# Learned estimates of DFT results (not simulated directly)

With ML-r2SCAN+rVV10, we obtain for amorphous Bi76Sn13Al11 oxide (remark: a learned potential made the glass) an E of 52 GPa.